Within ML-DFT (r2SCAN), Ca₃Cu₂Fe₂O₅Se₂ in I4/mmm, No. 139 is found to have a valence-band hole effective mass of 1.1 m_e.
Within ML-r2SCAN+rVV10, C₂₂H₂₄O₁₆Sm₂ in P1̄, No. 2 is found to have an average electron effective mass of 7 m_e.
Interstitial O in Ra₃TiO₅ in I4/mcm, No. 140 was studied in ML-DD-RSH-CAM (remark: further charges may be stable), where its (+1/0) charge transition level above the VBM equals 1.1 eV.
Within ML-RPBE, a (103) slab of Sr₄CaMg in P4/mmm, No. 123 is found to have a RPBE-calculated hydrogen adsorption energy ΔE_H* of -0.6 eV.